Estimated by a model fitted to DFT

* β-Ga2O3 (C2/m), Mn on Ga's site next to Se on O's site: ML-estimated HSE06 (remark: shallow levels aren't counted) energy of the 0/-1 transition below the conduction band bottom 1.28 eV
* α-Al2O3, As on Al's site next to Ge on Al's site: ML-estimated HSE06 (remark: shallow levels aren't counted) transition level below conduction band (-1/-3) 1.79 eV